Estimated by a model fitted to DFT

Task: estimate the ML-predicted hybrid DFT (HSE06) result for Ge on Ca's site next to In on Ca's site in CaF2 [Fm-3m].
Answer: E_bind (positive = bound) for (Ge_{Ca}-In_{Ca})••• formed from Ge_{Ca}•• + In_{Ca}• -0.41 eV

Q: What does estimated hybrid DFT (HSE06) give for Cl on O's site next to interstitial Cr in bixbyite In2O3 [Ia-3]?
A: The E_bind (positive = bound) for (Cl_{O}-Crᵢ)• formed from Cl_{O}• + Crᵢ× is 0.02 eV.

Task: estimate the surrogate hybrid DFT (HSE06) result for v_{Ga}–P_{Ga} in cubic gallium(III) arsenide.
Answer: E_bind (positive = bound) for (P_{Ga}-v_{Ga})′ formed from P_{Ga}•• + v_{Ga}′′′ 1.82 eV

Q: What does ML-predicted hybrid DFT (HSE06) give for Coᵢ–Clᵢ in rutile titania [P4₂/mnm]?
A: The E_bind (positive = bound) for EF = Ev + Eg/2 is 0.14 eV.

Task: estimate the estimated hybrid DFT (HSE06) result for Wᵢ–Re_{W} in 2H-tungsten(IV) selenide [P6₃/mmc].
Answer: E_bind (positive = bound) for (Re_{W}-Wᵢ)•• formed from Re_{W}• + Wᵢ• 0.19 eV

Q: What does ML-predicted hybrid DFT (HSE06) give for Ga on B's site next to Zn on B's site in BN [F-43m]?
A: The E_bind (positive = bound) for neutral pair from neutral constituents is 0.05 eV.

Task: estimate the surrogate hybrid DFT (HSE06) result for I on O's site next to P on Hf's site in HfO2 [Pca21].
Answer: E_bind (positive = bound) for (I_{O}-P_{Hf})•• formed from I_{O}• + P_{Hf}• 1.26 eV

Task: estimate the ML-predicted hybrid DFT (HSE06) result for Ga_{N}–As_{N} in sinoite (disilicon dinitride oxide).
Answer: E_bind (positive = bound) for (As_{N}-Ga_{N})•• formed from As_{N}• + Ga_{N}• 0.8 eV

Task: estimate the surrogate hybrid DFT (HSE06) result for Zn_{Al}–P_{Al} in wurtzite aluminium nitride [P6₃mc].
Answer: E_bind (positive = bound) for (P_{Al}-Zn_{Al})′′′ formed from P_{Al}′′ + Zn_{Al}′ -0.63 eV

Q: What does ML-estimated hybrid DFT (HSE06) give for O on In's site next to P on O's site in InGaZnO4 [P2/m] (an ordered alloy)?
A: The E_bind (positive = bound) for (O_{In}-P_{O})•••• formed from O_{In}• + P_{O}••• is 3.6 eV.

Q: What does ML-hybrid DFT (HSE06) give for Al on Si's site next to Te on O's site in alpha-quartz SiO2 [P3221]?
A: The E_bind (positive = bound) for (Al_{Si}-Te_{O})× formed from Al_{Si}′ + Te_{O}• is 2.02 eV.

Task: estimate the ML-estimated hybrid DFT (HSE06) result for Si_{Zr}–Fe_{Zr} in HfZrO₄ (hafnium zirconate) [Pc] (an ordered alloy).
Answer: E_bind (positive = bound) for (Fe_{Zr}-Si_{Zr})• formed from Fe_{Zr}× + Si_{Zr}• 0.34 eV